Learned estimates of DFT results for real and hypothetical materials (not calculations):

When Ir4Cu3V2 (No. 12) is calculated with ML-r²SCAN, the ΔH_f is -0.26 eV per atom.

When Sr2LiRbK4 (No. 187) is calculated with ML-r2SCAN+rVV10, the ΔH_f is 0.02 eV per atom.

We ran ML-r²SCAN on GeNiCu (P3m1) and found that its ΔH_f is -0.06 eV per atom.

When GaSiAs (Pmn21) is calculated with ML-HSE06, the ΔH_f is -0.26 eV per atom.